# Properties predicted by machine learning for possibly hypothetical materials

ML-DD-r2SCANH with spin-orbit coupling predicts that Ca3(AsO4)2 (space group Cmcm) has a difference between the lowest direct and fundamental band gaps (E_dir − Eg) in DD-r2SCANH of 0.01 eV. ML-HSE06 gives CsAl2AgO4 (space group P-1) a double refraction of 0.04.